However they are worded, all statements below give machine-learned estimates of the named method's results, not calculations or measurements. Some random noise has been added.

According to ML-predicted HSE06, the complex binding energy for neutral defects (> 0 is attractive) for the (As_Ge + Li_Ge) complex in α-germanium equals about 1.86 eV.
The table lists the ML-predicted HSE06 pair binding energy (energy released on pairing) for neutral defects for a cadmium–silver defect pair (Cd_Ge–Ag_Ge) in Ge as about 0.9 eV.
Checked the ML-predicted HSE06 association energy for neutral pair from neutral constituents (positive means attraction) for a pair made of As substituting for Si and Ag substituting for Ge in zinc-blende Si₀.₅Ge₀.₅ (F4̄3m, #216, alloy with ordered site occupancy) and got about 1.6 eV.
ML-predicted HSE06 binding energy Eb (positive = bound) for neutral defects for the W–Ag complex (W_{Si}–Ag_{i}) in zinc-blende Si0.5Ge0.5 (ordered alloy): 1.31 eV.
For the complex binding energy for neutral pair from neutral constituents (positive means attraction) for an indium–zirconium defect pair (In_Si–Zr_Si) in zinc blende SiGe (ordered alloy phase), the ML-predicted HSE06 value is about 0.51 eV.
Applied to cadmium on a lattice site adjacent to bismuth on a lattice site in diamond cubic Si, ML-predicted HSE06 gives the binding energy (positive if they attract) (between neutral defects) as 1.9 eV.
The short answer is that the ML-predicted HSE06 pairing energy for neutral defects (energy cost of separating the pair) for the lithium-copper pair ($\mathrm{Li_{i}}$–$\mathrm{Cu_{i}}$) in Si-I is about 0.7 eV.
At the ML-predicted HSE06 level, the binding energy (positive if they attract) (between neutral defects) for a complex of a substitutional rhenium atom and a substitutional fluorine atom (Re_Si–F_Si) in Si-I is about 2.2 eV.
For a substitutional fluorine atom adjacent to interstitial vanadium in Ge, we find the ML-predicted HSE06 binding energy (positive if they attract) (between neutral defects) to be 2.8 eV.
Entry for the Ba-Be pair (Ba_Ge–Be_Ge) in zinc-blende SiGe (F-43m, chemically ordered alloy): ML-predicted HSE06 binding energy (positive if they attract) (between neutral defects) = 1.17 eV.
The ML-predicted HSE06 functional places the binding energy (neutral pair from neutral constituents, isolated defects minus complex) for the (Be_Si + Mnᵢ) complex in diamond cubic silicon (Fd3̄m) at 2.2 eV.
